| compound | symmetry | functional | modulus of elasticity [GPa] |
|---|---|---|---|
| SrY2Mg2Ga2O9 | P212121 | ML-DFT (PBEsol) | 185 |
| Sr4Sn4(C2O4)3Cl6 | P-1 | ML-DFT (r2SCAN) | 39.7 |
| AuBiS2 | R-3m, No. 166 | ML-r²SCAN+rVV10 | 28.6 |
| Au7Ag4Zn | P2/m, No. 10 | ML-DFT (r2SCAN) | 71 |
| Y3GaS6 | R-3 | ML-DFT (r2SCAN) | 73 |
| Y8RhZn2 | C2/m | ML-DFT (r2SCAN) | 58 |
| Cd3O2I2 | P21/c, No. 14 | ML-DFT (r2SCAN) | 34.9 |
| Al2Ni2SmHf2As4 | Pm, No. 6 | ML-DFT (r2SCAN) | 158 |
| Pd6HfS | P4/mmm, No. 123 | ML-DFT (r2SCAN) | 133 |
| AlV4C2As | P-6m2, No. 187 | ML-DFT (r2SCAN) | 323 |
| SnNi4Mn2Te3S3 | P-31m, No. 162 | ML-r²SCAN+rVV10 | 64 |
| Nb11Ti | Cmmm, No. 65 | ML-DFT (r2SCAN) | 71 |
| Pd2Ba2Si | C2/m, No. 12 | ML-DFT (r2SCAN) | 34.8 |
| VNa2S2F | P-3m1, No. 164 | ML-r²SCAN+rVV10 | 93 |
| BaHfSb | I4/mmm, No. 139 | ML-DFT (r2SCAN) | 61 |
| CuPO4 | Pnc2 | ML-DFT (r2SCAN) | 90 |